Machine-learning estimates, not calculations

When the Y_Ga substitutional defect with an extra Ga atom between lattice sites as its nearest neighbour in wurtzite GaN is calculated with ML-estimated HSE06, the binding energy (positive if they attract) (Fermi level at the conduction band's bottom) is 0.54 eV.

When Zn on Be's site next to interstitial H in wurtzite BeO (P63mc) is calculated with ML-estimated HSE06, the binding energy at E_F = the valence band's top is -0.77 eV.

We ran ML-estimated HSE06 on the Ag-on-Ga substitution and an extra K atom between lattice sites side by side in monoclinic Ga2O3 (remark: shallow levels aren't counted) and found that its thermodynamic charge transition level (+1/0) from the valence band is 1.15 eV.

When the As_La-Ge_La complex in hexagonal La2O3 is calculated with estimated HSE06, the pair binding energy (As_La(-2) + Ge_La(-1) → As_La–Ge_La(-3)) is 0.62 eV.

We ran surrogate HSE06 on the Cu_i defect and an extra O atom between lattice sites side by side in α-quartz SiO2 (remark: shallow levels aren't counted) and found that its transition level for -1/-3 relative to the VBM is 7.68 eV.

We ran ML-HSE06 on O on Ti's site next to Sc on Ti's site in anatase TiO2 and found that its binding energy (positive if they attract) (O_Ti(+1) + Sc_Ti(-1) → O_Ti–Sc_Ti(0)) is 0.48 eV.

When interstitial cobalt paired with a N_i interstitial in polar orthorhombic HfO2 is calculated with estimated HSE06 (remark: shallow levels aren't counted), the thermodynamic +3/+2 level above the valence band is 1.99 eV.

We ran ML-HSE06 on a nearest-neighbor pair of substitutional lithium on the zirconium sublattice and an Al_Zr substitution in monoclinic ZrO2 (remark: shallow levels aren't counted) and found that its transition level above valence band (-2/-4) is 2.18 eV.

We ran estimated HSE06 on a complex of Al at a site normally held by Y and one Na atom in an interstitial position at nearest-neighbour separation in bixbyite Y2O3 and found that its complex binding energy, Al_Y(+1) + Na_i(+1) → Al_Y–Na_i(+2) is 0.33 eV.

We ran ML-HSE06 on substitutional indium on the silicon sublattice next to a Lu_Si substitution in zircon, ZrSiO4 and found that its energy gain upon In_Si(+1) + Lu_Si(+1) → In_Si–Lu_Si(+2) is 0.31 eV.

When a nearest-neighbor pair of a Be interstitial and substitutional Hf on the Al sublattice in corundum (Al2O3) is calculated with ML-estimated HSE06, the pair binding energy (Hf_Al(+1) + Be_i(0) → Hf_Al–Be_i(+1)) is 1.31 eV.

We ran estimated HSE06 on a single Ag atom replacing Ga paired with substitutional Fe on the Ga site at nearest-neighbour distance in zinc-blende GaAs and found that its complex binding energy for total charge -1 is 0.2 eV.

When a complex of an In_Mg substitution and N in place of one O atom in rock-salt MgO is calculated with estimated HSE06, the complex binding energy, In_Mg(+1) + N_O(+1) → In_Mg–N_O(+2) is -0.56 eV.

We ran estimated HSE06 on substitutional Ga on the Si sublattice next to Ni on the Si site in 4H-SiC and found that its complex binding energy for total charge +1 is 0.37 eV.

We ran ML-predicted HSE06 on one Be atom in place of a host In atom and a vacant Ga site side by side in crystalline InGaZnO4, with Ga and Zn ordered in rows and found that its charge-neutral pair binding energy is 0.78 eV.

We ran surrogate HSE06 on one N atom in an interstitial position adjacent to an interstitial F atom in cuprite Cu2O (remark: shallow levels aren't counted) and found that its transition level above valence band (-1/-2) is 1.71 eV.